{"compound": "amorphous Ta62Ti24Si14 oxide", "method": "ML-r2SCAN+rVV10", "remark": "a learned potential made the glass", "ρ [g/cm3]": 6.10}
{"compound": "RbLaP4O12", "space_group": "Pmmm, #47", "method": "ML-r2SCAN meta-GGA", "static dielectric constant ε0": 6.28}
{"compound": "Mg4In3", "space_group": "Immm", "system": "In migration by the interstitial mechanism, path: the easiest", "method": "ML-r2SCAN on a learned potential's paths", "diffusion energy barrier [eV]": 0.19}
{"compound": "NbCuTl2Te4", "space_group": "C2, #5", "method": "ML-r2SCAN+rVV10", "elastic shear modulus [GPa]": 10.0}
{"compound": "Ag3AsP2O8", "space_group": "C2/m, #12", "method": "ML-r2SCAN meta-GGA", "electron band mass [m_0]": 0.65}
{"compound": "Sr3ZnPb4O8", "space_group": "R-3", "method": "ML-r2SCAN meta-GGA", "ΔHf [eV per atom]": -1.87}
{"compound": "CaTiWP3O12", "space_group": "Cc, #9", "method": "ML-r2SCAN+U", "electron band mass [m_0]": 14.8}
{"compound": "NiLa2HfO6", "space_group": "P21/c, #14", "method": "ML-r2SCAN+U and HSE06", "static dielectric constant ε0": 24.2}
{"compound": "gallium", "space_group": "R-3m, #166", "system": "single selenium impurity atom", "method": "ML-r2SCAN+rVV10", "solution energy relative to the elemental solute [eV]": 0.51}
{"compound": "amorphous Si57Sr32Ta6Ti5 oxynitride with 23% N", "method": "an ML model of a learned potential", "ρ [g/cm3]": 3.66}
{"compound": "Pt in the Ti matrix (T = 400 K)", "method": "ML-r2SCAN meta-GGA", "ΔG_seg at grain boundaries [eV]": -0.44}
{"compound": "ordered Ag2BiSbSe3.5S0.5", "space_group": "R3, #146", "system": "(0001) face", "method": "ML-r2SCAN meta-GGA", "surface energy σ [J m-2]": 0.24}
{"compound": "W", "space_group": "Im-3m", "system": "dilute Hf solute", "method": "ML-r2SCAN meta-GGA", "solution energy relative to the elemental solute [eV]": -0.17}
{"compound": "Zn3ZrO9", "space_group": "P21/c, #14", "method": "ML-r2SCANh", "ΔHf [eV per atom]": -1.37}
{"compound": "CrPbLaSr3O8", "space_group": "Amm2, #38", "method": "ML-r2SCAN+U", "electron band mass [m_0]": 0.62}
{"compound": "Ag4ZrY5", "space_group": "P4/mmm, #123", "system": "(110) face", "method": "ML-r2SCAN meta-GGA", "work function [eV]": 3.33}
{"compound": "ThLi2AgI8", "space_group": "P-1, #2", "method": "ML-r2SCAN+rVV10", "ΔHf [eV per atom]": -1.04}
{"compound": "Be2Fe3TiP6O24", "space_group": "R3, #146", "method": "ML-r2SCAN+U", "predicted bandgap energy [eV]": 0.78}
{"compound": "LuSbO4", "space_group": "P2/c, #13", "system": "Sb on the Lu site", "method": "ML-DD-RSH-CAM", "remark": "further charges may be stable", "charge-state transition level (0/-) referenced to the VBM [eV]": 5.46}
{"compound": "spinel zinc rhodium oxide", "system": "Cl atom occupying an O lattice site", "method": "ML-HSE06 hybrid DFT", "remark": "further charges may be stable", "charge-state transition level (0/-) referenced to the VBM [eV]": 2.75}
{"compound": "In3V2Ba", "space_group": "P-3m1, #164", "system": "neutral vacant Ba site, barium-rich environment", "method": "ML-r2SCAN meta-GGA", "ΔEf [eV]": 2.15}
{"compound": "HfCa2O4", "space_group": "Pbam, #55", "system": "Li atom occupying a Ca lattice site", "method": "ML-DD-RSH-CAM", "remark": "further charges may be stable", "charge-state transition level (+/0) referenced to the VBM [eV]": 1.33}
{"compound": "InTe5", "space_group": "Cm, #8", "system": "(001) face", "method": "ML-r2SCAN meta-GGA", "work function [eV]": 4.82}
{"compound": "Fe(110) on LiGaO2(010) (β-NaFeO2 structure)", "method": "ML-r2SCAN+rVV10 with HSE06 band edges", "n-type barrier height [eV]": 1.29}
{"compound": "SiAsTe3", "space_group": "R-3, #148", "system": "H at an interstitial site, under the most favorable growth conditions for the defect", "method": "ML-r2SCAN+rVV10 with HSE06 band edges", "remark": "further charges may be stable", "ΔHf (EF = E_VBM + Eg/2) [eV]": 1.25}
{"compound": "amorphous germanium tantalum oxide (Ta/(Ge+Ta) = 0.17)", "method": "ML-r2SCAN meta-GGA", "remark": "a learned potential made the glass", "formation energy per atom [eV per atom]": -2.27}
{"compound": "lithium metathiogermanate", "space_group": "Cmc21, #36", "system": "for T = 300 K", "method": "ML-r2SCAN+rVV10", "isotopically pure κph [W/(m·K)]": 6.2}
{"compound": "GaN/Al0.9375Ga0.0625As0.5P0.5 on InP(001)", "method": "ML-HSE06 with spin–orbit coupling", "remark": "this method failed a lab check", "conduction-band edge of Al0.9375Ga0.0625As0.5P0.5 above that of GaN [eV]": 0.05}
{"compound": "Ag9In2ScF21", "space_group": "Cm, #8", "method": "ML-r2SCAN, quasi-harmonic to first order", "r²SCAN orientation-averaged coefficient of linear thermal expansion at 300 K [×10⁻⁶ K⁻¹]": 18.1}
{"compound": "calcium diantimonide", "space_group": "Cmce, #64", "system": "calcium–antimony anti-site defect pair, charge: 0", "method": "ML-r2SCAN+rVV10", "site-exchange energy for two neighboring atoms [eV]": 1.81}
{"compound": "Al0.6875Ga0.3125As0.125P0.875/In0.0625Al0.9375P on GaAs(001)", "method": "ML-HSE06 with spin–orbit coupling", "remark": "this method failed a lab check", "conduction-band edge of In0.0625Al0.9375P above that of Al0.6875Ga0.3125As0.125P0.875 [eV]": -0.13}
{"compound": "RbLiHfS3", "space_group": "P21/m", "method": "ML-r2SCAN meta-GGA", "hole effective mass mh* [m_0]": 1.21}